Estimates, from a fitted model

Columns: ML-estimated atomic volume [Å³]; ML-estimated θ_D [kelvins]; ML-estimated enthalpy of formation [eV/atom]; ML-estimated shear modulus μ [gigapascals]
K2Fe12F12 is 12.99 360 -1.8 31.5
monoclinic La2Ge2N4O (No. 15) is 14.52 420 -1.3 66
Ti2Au2O7 is 12.09 340 -1.8 52
InS8Cl5O6 is 22.7 190 -0.77 7.2
LiGdGeO4 is 12.19 430 -2.8 51
K3MgPCO7 is 13.72 420 -2.5 27.1
orthorhombic GaFe8Au3O4 (No. 19) is 12.46 280 -0.65 48.5
Nb3PH8CSe4 is 13.93 270 -0.48 20.3